Within ML-DFT (r2SCAN), the (001) facet of scandium vanadium oxide (ScV3O9) [P2_1/m] is found to have an ionization potential of 8.29 eV.
cubic ZrMo2(111) grown on cubic Si(100) was studied in ML-r2SCAN+rVV10 (remark: this method failed a lab check), where its work of separation equals 4.48 J/m².
Se on F's site in CaGaSiO4F [C2/c] was studied in ML-hybrid DFT (HSE06) (remark: further charges may be stable), where its transition level above valence band (+1/0) equals 2.65 eV.
amorphous Si45Sr44Ti11 oxide was studied in an ML model of a learned potential, where its density equals 3.53 g/cm³.
Within ML-DFT (r2SCAN), gadolinium mercury gallium sulfide (Gd3HgGaS7) [P6_3] (remark: without LO-TO splitting) is found to have a highest zone-center phonon frequency of 383 cm⁻¹.
Within ML-hybrid DFT (HSE06), glassy Si0.68Al0.32O1.653N0.124 (remark: a learned potential made the glass) is found to have a predicted gap with tail states of 5.21 eV.
Within ML-r2SCAN+rVV10 with HSE06 band edges, P63/mmc AuSn(10-10) on P21/m HfSe3(001) (remark: this method failed a lab check) is found to have an electron barrier of 0.24 eV.
Within ML-hybrid DFT (HSE06), Rb2GeO3 [Cmc2_1] is found to have a predicted band gap of 4.81 eV.
The (11-20) surface of Y2CaPt16 [R3m] was studied in ML-DFT (r2SCAN), where its surface energy equals 1.67 J/m².
the RuO2(110)/monolayer MoSe2 contact was studied in ML-r2SCAN+rVV10, where its unrelaxed work of separation equals 0.42 J/m².
Within ML-hybrid DFT (HSE06), magnesium gallium zirconium nitride (MgGa3ZrN5) [R3m] is found to have a predicted band gap of 2.50 eV.
amorphous Al80Si14Ti6 oxide was studied in ML-r2SCAN+rVV10 (remark: a learned potential made the glass), where its density equals 3.11 g/cm³.
Si2Ru2Ni [I4/mmm] was studied in ML-DFT (r2SCAN), where its formation energy equals -0.52 eV per atom.
Within ML-r2SCAN+rVV10, the Pt3Sn(111)/Nb2C(0001) interface (remark: this method failed a lab check) is found to have a work of separation of 4.87 J/m².
ScZrNb13 intermetallic [I4mm] was studied in ML-DFT (r2SCAN), where its formation energy equals 0.05 eV per atom.
Within ML-r2SCAN+rVV10, ordered Hg0.5Zn0.5Se [R3m] is found to have a bulk modulus of 60 GPa.